README: all listed values are machine-learned estimates of what the stated method would give and should not be cited as calculations or measurements. Some random noise has been added.

Estimated r2SCAN predicts the interface segregation energy (referenced to the dopant inside the semiconductor, negative if the best interface site attracts it) for HfMo2 on Si (001) with the N_i defect at the interface (remark: an idealized interface) to be about -1.30 eV.
For a system consisting of a single Ni interstitial placed at the TiPdGe-on-Si (001) interface (remark: an idealized interface), the estimated r2SCAN interfacial segregation energy is -1.28 eV.
Density functional theory with estimated r2SCAN puts the best-site segregation energy (interface minus semiconductor interior) for Bi substituting for Si at an interface site in the Hf3Si2 (U3Si2 type)/Si (001) stack (remark: an idealized interface) at about -1.0 eV.
What does estimated r2SCAN give for the segregation energy (minimum dopant energy over interface sites minus its energy within the semiconductor) of O at an interstitial site at the Ge (110) face beneath a layer of TaRh3 (remark: an idealized interface)? about -1.0 eV.
The estimated r2SCAN functional places the dopant segregation energy (positive if the dopant prefers the semiconductor interior to every interface site) for interstitial Ag at the interface that Si3Ge (001) forms with Ga2O3 (remark: an idealized interface; a learned potential made the glass) at -1.8 eV.
